A fitted model's guesses (not first-principles results)

According to ML-r2SCAN, Sr3Y2Ge3O12 (space group Ia-3d, No. 230) has a predicted rate of change of the minimum vertical gap with the natural logarithm of volume of -4.1 eV.